AlNbN2 in P6_3/mmc, hexagonal / ML-HSE06 (remark: without LO-TO splitting) / maximum zone-center phonon frequency (no LO-TO splitting): 784 cm^-1
KSbTeO6 in P-31c / ML-r2SCAN (remark: without LO-TO splitting) / maximum zone-center phonon frequency (no LO-TO splitting): 699 cm^-1
Ni4BMo2HO12 in P4_2/mmc, tetragonal / ML-r2SCAN+U (remark: without LO-TO splitting) / maximum zone-center phonon frequency (no LO-TO splitting): 2610 cm^-1
K2ReF7 in C2/c, monoclinic / ML-r2SCAN (remark: without LO-TO splitting) / maximum zone-center phonon frequency (no LO-TO splitting): 670 cm^-1
LiTi2I6 in P-1, triclinic / ML-r2SCAN+U+rVV10 (remark: without LO-TO splitting) / maximum zone-center phonon frequency (no LO-TO splitting): 267 cm^-1
Gd5Al3Cl12 in R-3c, rhombohedral / ML-r2SCAN+rVV10 (remark: without LO-TO splitting) / maximum zone-center phonon frequency (no LO-TO splitting): 417 cm^-1
Cu2MgGeSe3S in Cm, monoclinic / ML-r2SCAN (remark: without LO-TO splitting) / maximum zone-center phonon frequency (no LO-TO splitting): 350 cm^-1
BaHo2MgSc2O8 in C2/c, monoclinic / ML-r2SCAN (remark: without LO-TO splitting) / maximum zone-center phonon frequency (no LO-TO splitting): 690 cm^-1
HfOS in P213 / ML-r2SCAN (remark: without LO-TO splitting) / maximum zone-center phonon frequency (no LO-TO splitting): 599 cm^-1
Li2PbBr4 in Cmmm, orthorhombic / ML-HSEsol (remark: without LO-TO splitting) / maximum zone-center phonon frequency (no LO-TO splitting): 257 cm^-1
zinc orthoarsenite in Pbam, orthorhombic / ML-r2SCANh (remark: without LO-TO splitting) / maximum zone-center phonon frequency (no LO-TO splitting): 870 cm^-1
C5H10N2O5 in C2/c, monoclinic / ML-r2SCAN (remark: without LO-TO splitting) / maximum zone-center phonon frequency (no LO-TO splitting): 3371 cm^-1
BaC2O4 in P-1 / ML-r2SCAN (remark: without LO-TO splitting) / maximum zone-center phonon frequency (no LO-TO splitting): 1720 cm^-1
Rb4Ra2HfBe4S10 in P-1, triclinic / ML-r2SCAN+rVV10 (remark: without LO-TO splitting) / maximum zone-center phonon frequency (no LO-TO splitting): 687 cm^-1
Sr2Mg3S5 in I4/mmm, tetragonal / ML-r2SCAN (remark: without LO-TO splitting) / maximum zone-center phonon frequency (no LO-TO splitting): 376 cm^-1
K2Na4PI3 in P-3m1, trigonal / ML-r2SCAN (remark: without LO-TO splitting) / maximum zone-center phonon frequency (no LO-TO splitting): 243 cm^-1
Na3TiTaSi3O12 in Cc, monoclinic / ML-HSE06 (remark: without LO-TO splitting) / maximum zone-center phonon frequency (no LO-TO splitting): 1143 cm^-1
NbV3O10 in P4/n, tetragonal / ML-r2SCAN (remark: without LO-TO splitting) / maximum zone-center phonon frequency (no LO-TO splitting): 1035 cm^-1
BiIrO3 in P6_322, hexagonal / ML-PBE0 (remark: without LO-TO splitting) / maximum zone-center phonon frequency (no LO-TO splitting): 654 cm^-1
MgSnP2 in Pbam, orthorhombic / ML-HSE06 (remark: without LO-TO splitting) / maximum zone-center phonon frequency (no LO-TO splitting): 381 cm^-1
ordered In0.5Al0.5F3 in R-3, rhombohedral / ML-r2SCAN (remark: without LO-TO splitting) / maximum zone-center phonon frequency (no LO-TO splitting): 663 cm^-1
Co2NiSi in Fm-3m, cubic / ML-r2SCAN (remark: without LO-TO splitting) / maximum zone-center phonon frequency (no LO-TO splitting): 328 cm^-1
Zr2BiRuO6 in P21/c / ML-r2SCAN (remark: without LO-TO splitting) / maximum zone-center phonon frequency (no LO-TO splitting): 665 cm^-1
Be7Al2Te10 in P6_3/mmc, hexagonal / ML-r2SCAN+rVV10 (remark: without LO-TO splitting) / maximum zone-center phonon frequency (no LO-TO splitting): 567 cm^-1
Ta17CrFeC16 in R3m, rhombohedral / ML-r2SCAN (remark: without LO-TO splitting) / maximum zone-center phonon frequency (no LO-TO splitting): 722 cm^-1
Ba2ZnIrO6 in Fm-3m, cubic / ML-r2SCAN (remark: without LO-TO splitting) / maximum zone-center phonon frequency (no LO-TO splitting): 734 cm^-1
CaBi2Ta2O9 in C2/m / ML-r2SCAN (remark: without LO-TO splitting) / maximum zone-center phonon frequency (no LO-TO splitting): 887 cm^-1
LiTa(AsO4)2 in P1 / ML-r2SCAN (remark: without LO-TO splitting) / maximum zone-center phonon frequency (no LO-TO splitting): 1017 cm^-1
K2Cd(SO4)2 in P-1, triclinic / ML-r2SCAN (remark: without LO-TO splitting) / maximum zone-center phonon frequency (no LO-TO splitting): 1212 cm^-1
pyrochlore Y2Pt2O7 / ML-r2SCAN (remark: without LO-TO splitting) / maximum zone-center phonon frequency (no LO-TO splitting): 685 cm^-1
Cs2SrBr2Cl2 in I4/mmm, tetragonal / ML-r2SCAN (remark: without LO-TO splitting) / maximum zone-center phonon frequency (no LO-TO splitting): 221 cm^-1
Y3LiSiS7 in P63 / ML-r2SCAN (remark: without LO-TO splitting) / maximum zone-center phonon frequency (no LO-TO splitting): 572 cm^-1